crystal; symmetry; case; method; remark; result
Zn0.5Mg0.5S0.0625Se0.9375/Cd0.8125Mg0.1875S0.875Se0.125 on Cd0.3125Mg0.6875S(001); -; -; ML-HSE06 + SOC; this method failed a lab check; electron barrier from the first layer into the second -0.79 eV
cubic CuPd5S8; F-43m; -; ML-LDA; -; bulk modulus 126 GPa
ScAg4 contact on gallium phosphide (110); -; -; ML-r2SCAN with HSE06 band edges; this method failed a lab check; electron barrier 1.08 eV
monoclinic CaZnSi2O6(1 0 0) slab; C2/c; from the bulk band edges; ML-HSE; -; ionization energy 7.25 eV